Values estimated by a neural network for materials that may not exist:

* Sr0.51Al0.33Si0.16O1.325 glass: an ML model of a learned potential mass density 3.7 g/cm^3
* amorphous Ge22Se78: an ML model of a learned potential mass density 3.9 g/cm^3
* amorphous Ge25Si14Sb17Se44: an ML model of a learned potential mass density 4.4 g/cm^3
* Sb27Se73 glass: an ML model of a learned potential mass density 5.0 g/cm^3
* Si0.79Ti0.21OxNy glass (N/(N+O) = 0.2): an ML model of a learned potential mass density 2.6 g/cm^3
* amorphous Sb23V7Se70: an ML model of a learned potential mass density 4.9 g/cm^3
* Si0.41Ta0.37Al0.22O2.075 glass: an ML model of a learned potential mass density 4.1 g/cm^3
* Ga18Ge19Te63 glass: an ML model of a learned potential mass density 5.2 g/cm^3